# Estimates from a network trained on simulations for known or invented materials

At the ML-r2SCAN meta-GGA level, Cu2RhIrO6 (space group C2/m) shows a predicted VBM–CBM gap of 0.00 eV. According to ML-r²SCAN with HSE06 band edges, the BaSi6–Si (001) interface (remark: this method failed a lab check) has a Schottky barrier height for electrons of 0.59 eV. According to ML-r²SCAN+rVV10, monoclinic Ba3MgSi2S3 (100) (space group No. 4) has an ionisation energy of 3.35 eV. At the ML-r²SCAN with HSE06's shift level, a-Sb11Te54Se35 (at.%) (remark: a learned potential made the glass; this method failed a lab check) shows a predicted Tauc gap of 0.63 eV. According to ML-DD-RSH-CAM, a sulfur-site vacancy (VS) in orthorhombic Mg3ZnS4 (space group No. 31) (remark: further charges may be stable) has a (−/0) thermodynamic transition level above the valence band edge of 4.81 eV. At the ML-r²SCAN+rVV10 level, orthorhombic SrCaHfTe2S2 (031) (space group No. 44) shows an E_surf of 0.57 J/m2. According to ML-r²SCAN+rVV10 with HSE06 band edges, selenium-site magnesium (MgSe) in orthorhombic Ag2CdSnSe2S2 (space group No. 42) (remark: further charges may be stable) has a (−/0) thermodynamic transition level above the valence band edge of 0.89 eV. According to ML-r²SCAN+rVV10, monoclinic CsTl3Sn4S6 (space group No. 4) has an average electron effective mass of 0.59 m₀. At the ML-HSE06 with spin–orbit coupling level, In0.125Ga0.875As/In0.0625Al0.5Ga0.4375As0.8125P0.1875 on GaAs(001) (remark: this method failed a lab check) shows a VBO (In0.125Ga0.875As − In0.0625Al0.5Ga0.4375As0.8125P0.1875) of 0.40 eV. At the ML-r²SCAN with hybrid band edges level, amorphous Ta0.7Ga0.3O2.2 on monolayer MoS2 (remark: a learned potential made the glass; this method failed a lab check) shows a CBO (Ta0.7Ga0.3O2.2 minus MoS2) of 1.32 eV. According to ML-r2SCAN meta-GGA, monoclinic VHgP3Rh2 (space group No. 12) has a predicted VBM–CBM gap of 0.00 eV. According to ML-r2SCAN meta-GGA, tetragonal CaNb (space group No. 129) has a plasma energy of 3.39 eV.